Machine-learning estimates, not calculations

| formula | functional | remark | work of separation [J/m2] |
|---|---|---|---|
| MgAu(110)/gadolinium scandate (100) interface | surrogate r2SCAN+rVV10 | this method failed a lab check: work of separation | 1.31 |
| thorium monotelluride (110)/barium hydride (100) interface | surrogate r2SCAN+rVV10 | this method failed a lab check: work of separation | 1.23 |
| Pnma PtSi(101) on P42/mnm RuO2(100) | surrogate r2SCAN+rVV10 | - | 2.03 |
| TiW(111) [bcc (111)]/antimony telluride (0001) interface | surrogate r2SCAN+rVV10 | this method failed a lab check: work of separation | 2.37 |